| crystal | space group | system | theory | remark | result |
|---|---|---|---|---|---|
| HgAs2 | P-3m1 | - | ML-r²SCAN | - | shear elastic modulus 9.4 GPa |
| Al (111)/bixbyite-type Y2O3 (110) interface | - | - | ML-r2SCAN+rVV10 | this method failed a lab check | W_sep 1.22 J/m² |
| W (110)/ZrO2-terminated cubic perovskite-type BaZrO3 (001) interface | - | - | ML-r2SCAN+rVV10 with HSE06 band edges | - | Schottky barrier Φ_n 1.20 eV |
| BaCaCeTe4 | P2/m | - | ML-HSE | - | estimated electronic band gap 1.03 eV |
| Ca2CuPdP2 | P-6m2 | - | ML-HSE | - | estimated electronic band gap 0.00 eV |
| Li2MgPb | Fm-3m | (1 1 0) facet | ML-DFT-LDA | - | surface formation energy 0.65 J/m² |
| Te-Ge-Si glass (26 at.% Ge and 15 at.% Si, balance Te) | - | - | ML-r²SCAN | a learned potential made the glass | DC dielectric constant 18.4 |
| Y3SiH3Se8 | I212121 | (010) surface | ML-r2SCAN+rVV10 | - | ionization potential (IP) 5.96 eV |